Estimates, from a fitted model

Columns: ML-estimated formation enthalpy [eV per atom]; ML-estimated bulk modulus [gigapascals]
Ru0.8Ti0.2O2 | -1.52 250
BiAs5O14 | -1.38 70
tetragonal strontium indium nitride Sr3InN3 [#123] | -0.69 67
intermetallic Zr2Pd3 | -0.78 150
Zn2HO4 | -1.14 77
iron molybdenum oxide Fe2MoO6 | -1.78 170
erbium silicide Er5Si3 | -0.84 79
Cs3NSO3 | -1.57 22
LiPd3 | -0.27 140
rubidium silver telluride Rb3AgTe2 | -0.96 15
RbCe2H2N3 | -1.13 51
Yb2ZrSi | -0.51 57
intermetallic LaCo2 | -0.10 100
barium rhodium tantalum oxide Ba2RhTaO6 | -2.79 170
Na2TePt2C3 | -0.07 47
CuO4Se | -0.82 54
Ba3La3Cu4Ag6 | -0.20 40
rubidium holmium fluoride RbHoF4 | -3.97 49
Co2CuSb | -0.03 150
PdBr | -0.36 32
lead antimonide Pb4Sb3 | -0.09 40
YTeI | -1.61 20
La2Si9CBrN15 | -1.30 140
rubidium platinum fluoride Rb2PtF4 | -2.31 26
intermetallic Sc6Cu23 | -0.21 120
intermetallic Mg3AlCo2 | -0.17 80
SrTiF6 | -3.83 46
orthorhombic zinc nitride ZnN6 [#62] | 0.52 19
tantalum iodide TaI5 | -0.47 11
CeTi2Co | -0.20 79
lead bromide PbBr4 | -0.56 11
europium copper telluride Eu2CuTe3 | -1.35 39